## UK₂O₂Se₂ (space group C2/m)
ML-r2SCAN shifted to the HSE06 gap + spin-orbit coupling results
predicted energy difference ΔE (absorption onset minus band gap): 0.064 eV

## Ca5SeS4 (space group C2/m), La on Ca's site
ML-r2SCAN with HSE06 band edges results
remark: further charges may be stable
transition level ε(+1/0) measured down from the CBM: 0.04 eV